1. orthorhombic IrSr2C in Immm: ML-r²SCAN+rVV10 elastic shear modulus 21.0 GPa
2. cubic HfCuCoTa in F-43m: ML-DFT (r2SCAN) formation enthalpy -0.11 eV/atom